Approximate values from a learned model

When Ba(P2)F [Cm] is calculated with ML-DFT-r2SCAN, the electron effective mass is 0.6 mₑ.
When RbLuGeS3 [P21/m] is calculated with ML-HSE06 with spin-orbit coupling where it matters, over all directions, the electron effective mass is 0.5 mₑ.
When tetragonal Ag5Cu2Ru6Sc4Zn2 [P-4m2, no. 115] is calculated with ML-DFT-r2SCAN, the intraband plasma frequency is 3.4 eV.
When monoclinic C5Hf3Mn3Y [C2/m, no. 12] is calculated with ML-DFT-r2SCAN, the estimated energy band gap is 0.0 eV.
We ran ML-DFT-r2SCAN on the (1 0 -3) facet of monoclinic AgAl2NaO8Zn4 [P21, no. 4] and found that its surface energy γ is 1.0 J/m2.
We ran ML-r2SCAN+U on orthorhombic CFeKO4 [Pnma, no. 62] (remark: without LO-TO splitting) and found that its highest optical phonon frequency at Γ is 1551 1/cm.
We ran ML-DFT-r2SCAN on monoclinic BeP2 [C2/c, no. 15] (at 300 K) and found that its isotopically pure lattice thermal conductivity is 91 W m⁻¹ K⁻¹.
We ran ML-DFT-HSE06 on tetragonal Al2In6Pd5Pt7Y [P4/mmm, no. 123] and found that its estimated energy band gap is 0.0 eV.